In place of calculations or measurements, all entries below give a machine-learned model's estimate of what the named method would yield. Some random noise has been added.

Estimated binding energy for B on the Al sublattice with the Au_Al substitutional defect as its nearest neighbour in AlN (remark: all defects neutral) (estimated HSE06): about 1.2 eV.
The estimated HSE06 neutral-pair binding energy for the first-neighbour pair formed by Al at an interstitial site and one Sc atom in an interstitial position in CeO2 (Fm-3m) is 1.1 eV.
This section concerns C at a site normally held by O immediately neighbouring substitutional Si on the O site in bixbyite Sc2O3 (remark: all defects neutral), whose defect-defect binding energy in estimated HSE06 is about 3.38 eV.
We report the estimated HSE06 neutral complex binding energy for O at a site normally held by N paired with Fe substituting for Al at nearest-neighbour distance in AlN (P63mc) as about 1.2 eV.
Our estimated HSE06 estimate of the pair binding strength (energy by which the neutral pair lies below its separate neutral constituents) for F at an interstitial site taken up by the Ti vacancy in anatase TiO2 is 1.33 eV.
